La₂ScRh₄P₃ in P4̄m2; ML-r²SCAN; spectral reflectance R(λ) at 450 nm 46 %